Estimates, from a fitted model

For each compound: ML-estimated bandgap [eV]; ML-estimated Debye θ [K]; ML-estimated maximum zone-centre phonon frequency [cm-1]
Sr2ScAsO6 | 4.04 570 816
PbAs0.92In1.08Te4 | 0.55 160 183
BaLi2V4O12 | 2.71 360 999
SiH9C3FO | 7.37 270 3215
CsNaSnO3 | 3.63 300 676
HfS0.3Te1.7 | 0.36 170 259
Cl6InK2Na | 4.48 220 305
CoPSe3 | 1.41 200 496
GeSe0.39S0.61 | 1.40 250 304
BaCuS3Y | 2.41 290 297
AlLi5S4 (#11) | 4.55 460 526
SbSe3Tl3 | 1.26 110 204
Sr2InSbS5 | 2.33 250 346
BaGe0.94Zn0.06Si3O9 | 6.55 550 1118
CaMo0.57W0.43O4 | 4.36 370 921
AgO13S2TaTi3 | 2.75 380 1132
B0.01In0.99Sb | 0.16 210 252
Ba0.8Sr0.2Ta2Bi2O9 | 3.69 350 852
CH4CoBr3 | 3.11 180 2671
Bi0.48La0.52PO4 | 4.84 380 1094
KTb2Cs0.4Rb0.6S4 | 3.58 270 281
Pr3Cd2C2N7 | 2.88 310 1711
Cu0.06Be0.94O | 4.46 1000 1011
NdSbO4 | 3.99 420 736
KO9TaW3 | 0.76 410 837
Zn0.93S0.85Ga0.07P0.15 | 2.75 340 398
AlLiTe8Zr3 | 0.64 200 333
GeLa6Se10 (#166) | 1.73 240 224
Ca3Mg7N8W | 2.46 570 714
SrZnIn2Te5 | 1.30 170 207
Cs4PbBr5.9Cl0.1 | 3.99 110 131
In0.61Ni0.39TaO4 | 3.61 440 869